Rough figures, taken from calculations and perturbed at random.

In the approximate DFT-HSE06 description of C on O's site next to Ca on Hf's site in monoclinic HfO2 (P21/c), the metastable (2-/3-) triple acceptor level below the conduction band is 1.78 eV.
According to approximate DFT-HSE06, the metastable (+/0) donor level below the conduction band for the Mg_{Hf}–V_{O} pair in HfZrO4 (Pc, ordered alloy) equals 4.40 eV.
Evaluating the metastable (3+/2+) triple donor level below the conduction band for the N_{O}–Ti_{Hf} pair in ferroelectric orthorhombic HfO2 with approximate DFT-HSE06 gives about 3.8 eV.
The entry for the C_{O}–H_{i} pair in β-Ga2O3 (C2/m) records the approximate DFT-HSE06 metastable (3+/2+) triple donor level below the conduction band as about 1.6 eV.
Method: approximate DFT-HSE06; property: metastable (5+/4+) transition level below the conduction band; structure: the C_{O} defect in sapphire (Al2O3) (remark: C_O(+4) may not be converged); value: 7.93 eV.
With approximate DFT-HSE06, the metastable (5+/4+) transition level below the conduction band for the C_{O}–Zr_{In} pair in bixbyite In2O3 (Ia-3) (remark: the host may rearrange around C_O–Zr_In(+5); C_O–Zr_In(+5) may not be converged) is about 0.71 eV.
Approximate DFT-HSE06 metastable (4-/5-) transition level below the conduction band for the C_{Al}–C_{Al} pair in alpha-Al2O3 (R-3c) (remark: C_Al–C_Al(-4) may not be converged): 0.5 eV.
Next is Ga on Mg's site next to Ga on Mg's site in MgO (Fm-3m), where approximate DFT-HSE06 puts the metastable (+/0) donor level below the conduction band at about 1.58 eV.
